Estimates, from a fitted model

# ML-estimated index of refraction; ML-estimated Young's modulus E [GPa]; ML-estimated Debye temperature [kelvin]; ML-estimated band gap E_g [electronvolts]; ML-estimated fusion temperature [K]
Hg9Ru2S6Br6Cl6 = 2.32 25.4 129 2.03 716
La6Zn3Fe6Sb2O18 = 2.37 134 368 1.38 1779
Ba2CuAs2O8 = 1.72 66 298 2.88 1506
LiPrBr4O12 = 1.80 43.8 265 5.08 672
CuH4NF3 = 1.52 37.0 353 3.78 493
CaSiB2O6 = 1.69 200 753 8.00 1447
NH4PdF3 = 1.61 36.0 318 2.92 508
YbK3V2S8 = 2.26 27.3 208 1.44 1118
KGaSi3O8 feldspar (#2) = 1.55 76 448 6.70 1481
In2SiO5 = 1.86 164 464 4.55 2012
Cd1.002Te0.679S0.291Sb0.028 = 2.69 41.2 169 1.42 1283
Rb3ZnBr5 = 1.64 16.7 132 5.42 785
Na2NH4ClO4 = 1.48 24.7 307 4.21 501
Y10Si2O19 = 1.89 182 516 6.08 2426
monoclinic Sr2La2S3O2 (#12) = 2.22 85 280 3.34 1853
tetragonal ZnH8P2Cl4 (#123) = 1.67 15.7 225 5.29 369
Cl6Rb2S = 1.96 20.6 177 2.57 759
TmOF = 1.78 191 401 7.12 2378
Na2NiF4 (I4/mmm) = 1.38 78 451 5.53 1197
H3LiO5Se = 1.52 33.3 331 5.49 520
Ag2SnCl6 = 1.82 19.3 148 3.36 579
CuAu2F8 = 1.67 34.9 195 2.52 605
Ba3Sb2CdO9 = 1.96 126 350 3.68 1859
Pt(ZnSe2)2 = 3.26 62 226 1.16 1170
Fe5Lu3O12 (Ia-3d) = 2.21 194 490 1.95 1917
Li5Pd3I2Cl9 = 1.94 21.2 184 1.59 644
AuC2N2Na = 1.75 25.6 190 3.36 555
K2Ag3MoCl9 = 1.81 18.1 154 1.97 636
AuCa3ClS4 = 2.23 52 248 2.26 1330
Cr(CH3)2S2 = 1.89 19.9 269 3.00 523
LiMgP0.69V0.31O4 = 1.70 144 645 3.64 1367
Si2H2Te3 = 2.66 19.0 150 2.31 504